ML-r2SCAN+rVV10 with HSE06 band edges gives Pb (111)/ML MoTe2 (remark: this method failed a lab check) a Schottky barrier Φn of 0.44 eV.
ML-r2SCAN predicts that Ti16Sb3AsN8 [Fmm2] has an electron-phonon resistivity at 300 K of 76 uOhm cm.
ML-r2SCAN predicts that TmFO [P21/c] has a direction-averaged phonon thermal conductivity of the isotopically pure crystal at 300 K from the Boltzmann transport equation with r2SCAN of 8.6 W/m-K.
ML-HSE06 + SOC predicts that the ZnxCd1−xSe (x = 0.5625)/MgS heterojunction (substrate: Si(001)) (remark: this method failed a lab check) has an electron barrier from Zn0.5625Cd0.4375Se into MgS of 0.93 eV.
ML-r2SCAN+rVV10 gives a Sn2PbGeTe4(3 1 -1) slab [Cm] a surface energy per unit area of 0.35 J m⁻².
ML-r2SCAN predicts that Sc3YbLa4Se4 [I422] has a bulk modulus K of 60 GPa.
ML-r2SCAN with HSE06 band edges gives La on Sr's site in Sr2BN2F [Pnma] (in the growth that favours it most) (remark: further charges may be stable) a ΔHf (EF = E_VBM + Eg/2) of -0.42 eV.
ML-r2SCAN predicts that Y3LiO4I2 [Amm2] has an effective mass of electrons of 1.18 m_0.
ML-r2SCAN predicts that Ag8S3OF6 [R3m] has an estimated Eg of 0.00 eV.
ML-r2SCAN predicts that V10Ta3LiC7 [R-3m] has an orientation-averaged linear expansion coefficient α(300 K) of 5.5 ppm/°C.
ML-r2SCAN+rVV10 with HSE06 band edges predicts that Tl (0001)/ML MoSe2 (remark: this method failed a lab check) has a Schottky barrier Φn of 0.36 eV.
ML-r2SCAN predicts that Zr5N4 [P-31c] has a Drude plasma frequency of 3.25 eV.
ML-r2SCAN+U gives UGdSr2O6 [Fm-3m] a formation energy from the elements of -3.49 eV per atom.
ML-r2SCAN+rVV10 gives two-layer Cr3Te4 (remark: this method failed a lab check) a work of adhesion (Wad) of 0.390 J m⁻².
ML-r2SCAN gives PdTi2CoLa6 [R3] a Drude plasma frequency of 1.89 eV.
ML-r2SCAN gives a dilute Te solute in Cr [Im-3m] a solution energy relative to the elemental solute of 2.24 eV.
ML-r2SCAN predicts that a neutral vacancy on the manganese sublattice (VMn) in MnMg4O5 [I4/m] (manganese chemical potential at its upper limit) has an energy of formation of 2.41 eV.
ML-r2SCAN+rVV10 with HSE06 band edges predicts that Al (111)/ML GeS (remark: this method failed a lab check) has a Schottky barrier Φn of 0.90 eV.
ML-DD-RSH-CAM with spin-orbit coupling gives NbLiO3 [R3c] an estimated Eg of 6.10 eV.
ML-r2SCAN predicts that the (0001) surface of Bi2TeS2 [R3m] (from the bulk band edges) has an IP of 5.76 eV.
ML-r2SCAN predicts that an In2Pd2Bi(0001) slab [P-3m1] has a WF of 4.27 eV.
ML-r2SCAN+rVV10 gives monolayer SnSe on Pb(110) an unrelaxed work of separation W_sep of 0.53 J m⁻².
ML-r2SCAN+U gives Si15IrO32 [C2] a formation energy from the elements of -2.91 eV per atom.
ML-HSEsol predicts that AlZn2CsSe4 [C222_1] has a formation energy from the elements of -1.04 eV per atom.